Estimates, from a fitted model

For each compound: ML-estimated energy gap [eV]; ML-estimated thermal conductivity [W/(cm K)]; ML-estimated volume per atom [Å³]; ML-estimated melting point [K]; ML-estimated bulk modulus [GPa]
CsSrAsS4 is 2.87, 0.0092, 29.1, 1026, 20.5
N<sub>0.04</sub>O<sub>1.96</sub> [Pa-3, cubic] is 3.52, 0.0204, 14.35, 213, 7.8
Ba<sub>4</sub>GaAgO<sub>6</sub> is 3.12, 0.0116, 18.04, 1628, 85
Al<sub>2</sub>SiSe is 1.80, 0.131, 23.1, 1376, 67
Rb3.6K2.4CdO4 is 2.70, 0.0104, 22.0, 960, 32.5
EuCuPS<sub>4</sub> is 2.16, 0.0134, 21.9, 1150, 40.8
Na<sub>0.4</sub>K<sub>0.6</sub>AsSe<sub>2</sub> is 1.89, 0.0086, 28.4, 676, 17.5
Ca2GeBi2O7 is 3.26, 0.0131, 14.87, 1372, 77